These calculated values have been blurred a little, so none is exact.

This section concerns C on Si's site next to Sb on Si's site in diamond cubic Si (Fd-3m), whose lowest calculated energy vs. the NN pair (charge +1, separation 3.85 Å) in approximate r2SCAN is -0.1 eV.
Within the approximate r2SCAN+rVV10 with HSE06 band edges approximation, the conduction band offset (GeBi<sub>2</sub>Te<sub>4</sub> relative to phosphorene) for 1L-GeBi<sub>2</sub>Te<sub>4</sub>/1L-phosphorene takes the value -1.07 eV.
Approximate r2SCAN predicts the energy of segregation to the interface from within In<sub>0.25</sub>Ga<sub>0.75</sub>As for interstitial F at the In<sub>0.25</sub>Ga<sub>0.75</sub>As/GaAs(001) interface (0.78×10¹⁴/cm²) to be 0.0 eV.
The table lists the approximate r2SCAN lowest calculated energy vs. the NN pair (charge -1, separation 4.41 Å) for a defect pair of aluminum replacing scandium and nitrogen replacing oxygen (Al<sub>Sc</sub>–N<sub>O</sub>) in cubic Sc<sub>2</sub>O<sub>3</sub> as about -0.24 eV.
With approximate r2SCAN, the energy of segregation to the interface from within InP for the Mg-for-Al or Mg-for-In substitution at the heterointerface of In<sub>0.5</sub>Al<sub>0.5</sub>As on (001)-oriented InP (1.43×10¹⁴/cm²) is about -0.1 eV.
This section concerns Te in place of Ge or Si at the interface of Si on Si0.75Ge0.25(001) (1.66×10¹⁴ per cm²) (remark: the alloy is an ordered stand-in), whose E(impurity at interface) − E(impurity in bulk Si) in approximate HSE06 is about 0.0 eV.
The value we adopt for the approximate r2SCAN ΔE<sub>seg</sub> (deepest site) of the Co host with Tc solute at T = 400 K is -0.40 eV.
Evaluating the metastable (5+/4+) charge transition level above the VBM for nitrogen replacing oxygen (N<sub>O</sub>) in hafnon (HfSiO<sub>4</sub>) (remark: N_O(+5) may not be converged; the host may rearrange around N_O(+5)) with approximate PBE0 gives 1.2 eV.
Evaluating the three-dimensional migration energy for aluminum interstitial migration in zinc blende ZnSe (F-43m, 3+ charge state) (remark: In r2SCAN a form with the displaced host atom further from the guest, or the host further rearranged, lies up to 0.2 eV below the lowest compact form) with approximate HSE06 gives 1.38 eV.
When a TaS<sub>2</sub>/3C-SiC(001) Schottky contact (remark: this method failed its lab check) is treated with approximate r2SCAN with HSE06 band edges, the Schottky barrier Φ<sub>n</sub> is -0.11 eV.
Approximate r2SCAN puts the activation barrier for migration along the (1 0 0) plane (upper bound) for indium interstitial migration in θ-Al<sub>2</sub>O<sub>3</sub> (C2/m, 1+ charge state) at about 2.6 eV.
